{"compound": "Mg2S4SeZn3", "space_group": "#119", "system": "Al substituting for Zn", "method": "ML-r2SCAN with HSE06 band edges", "remark": "further charges may be stable", "(0/+) thermodynamic transition level above the valence band edge [eV]": 3.45}
{"compound": "Ag3VSe4", "space_group": "P-43m", "system": "F on Se's site", "method": "ML-HSE06", "remark": "further charges may be stable", "(0/+) thermodynamic transition level above the valence band edge [eV]": 0.06}
{"compound": "niobium trisulfide", "space_group": "#14", "system": "F substituting for S", "method": "ML-HSE06", "remark": "further charges may be stable", "(0/+) thermodynamic transition level above the valence band edge [eV]": 0.30}
{"compound": "In7AlAs8", "space_group": "P213", "system": "Er on As's site", "method": "ML-r2SCAN with HSE06 band edges", "remark": "further charges may be stable; 4f levels left out", "(0/+) thermodynamic transition level above the valence band edge [eV]": 0.47}
{"compound": "Be2CdGeSe3Te", "space_group": "#8", "system": "Sb substituting for Ge", "method": "ML-r2SCAN+rVV10 with HSE06 band edges", "remark": "further charges may be stable", "(0/+) thermodynamic transition level above the valence band edge [eV]": 0.68}
{"compound": "K3NbSe4", "space_group": "#62", "system": "As substituting for Se", "method": "ML-HSE06", "remark": "further charges may be stable", "(0/+) thermodynamic transition level above the valence band edge [eV]": 0.63}
{"compound": "As2GaLiNa2", "space_group": "#64", "system": "As vacancy", "method": "ML-HSE06", "remark": "further charges may be stable", "(0/+) thermodynamic transition level above the valence band edge [eV]": 1.05}
{"compound": "InLi3S3", "space_group": "#62", "system": "interstitial Li", "method": "ML-DD-RSH-CAM", "remark": "further charges may be stable", "(0/+) thermodynamic transition level above the valence band edge [eV]": 4.13}
{"compound": "GdLi3P2", "space_group": "#164", "system": "interstitial Gd", "method": "ML-r2SCAN with HSE06 band edges", "remark": "further charges may be stable", "(0/+) thermodynamic transition level above the valence band edge [eV]": 0.67}
{"compound": "AuPS4", "space_group": "#2", "system": "Cl substituting for S", "method": "ML-HSE06", "remark": "further charges may be stable", "(0/+) thermodynamic transition level above the valence band edge [eV]": 0.60}
{"compound": "La3CuGeSe7", "space_group": "P63", "system": "Ca on La's site", "method": "ML-r2SCAN+rVV10 with HSE06 band edges", "remark": "further charges may be stable", "(0/+) thermodynamic transition level above the valence band edge [eV]": 0.10}
{"compound": "N2PuSr", "space_group": "#166", "system": "H interstitial", "method": "ML-r2SCAN with HSE06 band edges", "remark": "further charges may be stable", "(0/+) thermodynamic transition level above the valence band edge [eV]": 1.14}
{"compound": "vanadium pentoxide", "space_group": "#59", "system": "H interstitial", "method": "ML-r2SCAN+rVV10 with HSE06 band edges", "remark": "further charges may be stable", "(0/+) thermodynamic transition level above the valence band edge [eV]": 2.65}
{"compound": "beryllium sulfide", "space_group": "#217", "system": "I substituting for S", "method": "ML-HSE06", "remark": "further charges may be stable", "(0/+) thermodynamic transition level above the valence band edge [eV]": 4.12}
{"compound": "Ba3BrInSe4", "space_group": "#140", "system": "Sn substituting for In", "method": "ML-r2SCAN+rVV10 with HSE06 band edges", "remark": "further charges may be stable", "(0/+) thermodynamic transition level above the valence band edge [eV]": 2.23}
{"compound": "Mg3O7Sr4", "space_group": "#7", "system": "O vacancy", "method": "ML-DD-RSH-CAM", "remark": "further charges may be stable", "(0/+) thermodynamic transition level above the valence band edge [eV]": 4.85}
{"compound": "Ba3F10Zr", "space_group": "#63", "system": "F vacancy", "method": "ML-HSE06", "remark": "further charges may be stable", "(0/+) thermodynamic transition level above the valence band edge [eV]": 7.49}
{"compound": "manganese phosphorus trisulfide", "space_group": "#14", "system": "Se substituting for P", "method": "ML-HSE06", "remark": "further charges may be stable", "(0/+) thermodynamic transition level above the valence band edge [eV]": 1.61}
{"compound": "zinc germanium nitride", "space_group": "#122", "system": "N vacancy", "method": "ML-DD-RSH-CAM", "remark": "further charges may be stable", "(0/+) thermodynamic transition level above the valence band edge [eV]": 2.99}
{"compound": "HgCdTe2", "space_group": "P3m1", "system": "Nd on Hg's site", "method": "ML-r2SCAN+rVV10 with HSE06 band edges", "remark": "further charges may be stable; 4f levels left out", "(0/+) thermodynamic transition level above the valence band edge [eV]": 0.60}
{"compound": "ZnP2", "space_group": "P21/c", "system": "O on P's site", "method": "ML-r2SCAN with HSE06 band edges", "remark": "further charges may be stable", "(0/+) thermodynamic transition level above the valence band edge [eV]": 0.39}
{"compound": "Ba4Bi2O", "space_group": "I4mm", "system": "Ho on Ba's site", "method": "ML-HSE06", "remark": "further charges may be stable; 4f levels left out", "(0/+) thermodynamic transition level above the valence band edge [eV]": 1.07}
{"compound": "NdPS", "space_group": "#62", "system": "F substituting for S", "method": "ML-r2SCAN with HSE06 band edges", "remark": "further charges may be stable; 4f levels left out", "(0/+) thermodynamic transition level above the valence band edge [eV]": 0.73}
{"compound": "CdGe2P4Zn", "space_group": "#82", "system": "Zr substituting for Cd", "method": "ML-r2SCAN with HSE06 band edges", "remark": "further charges may be stable", "(0/+) thermodynamic transition level above the valence band edge [eV]": 1.32}
{"compound": "Au2BaO8Sr4", "space_group": "#139", "system": "C substituting for O", "method": "ML-HSE06", "remark": "further charges may be stable", "(0/+) thermodynamic transition level above the valence band edge [eV]": 1.68}
{"compound": "orthorhombic calcium bismuth tantalate", "system": "Mo substituting for Ta", "method": "ML-HSE06", "remark": "further charges may be stable", "(0/+) thermodynamic transition level above the valence band edge [eV]": 2.71}
{"compound": "scheelite-type F4SrZn", "system": "Cl substituting for F", "method": "ML-HSE06", "remark": "further charges may be stable", "(0/+) thermodynamic transition level above the valence band edge [eV]": 1.58}
{"compound": "BaO8V2Zn2", "space_group": "#14", "system": "O vacancy", "method": "ML-HSE06", "remark": "further charges may be stable", "(0/+) thermodynamic transition level above the valence band edge [eV]": 3.64}
{"compound": "Cd3MgS4", "space_group": "#215", "system": "vanadium substituting for Mg", "method": "ML-r2SCAN+rVV10 with HSE06 band edges", "remark": "further charges may be stable", "(0/+) thermodynamic transition level above the valence band edge [eV]": 2.19}
{"compound": "C15H15N3O2S", "space_group": "#2", "system": "interstitial O", "method": "ML-r2SCAN with HSE06 band edges", "remark": "further charges may be stable", "(0/+) thermodynamic transition level above the valence band edge [eV]": 0.40}
{"compound": "ILi2O6Sc", "space_group": "#146", "system": "N substituting for O", "method": "ML-r2SCAN with HSE06 band edges", "remark": "further charges may be stable", "(0/+) thermodynamic transition level above the valence band edge [eV]": 1.64}
{"compound": "NiO", "space_group": "Fm-3m", "system": "Mn on Ni's site", "method": "ML-r2SCAN with HSE06 band edges", "remark": "further charges may be stable", "(0/+) thermodynamic transition level above the valence band edge [eV]": 1.88}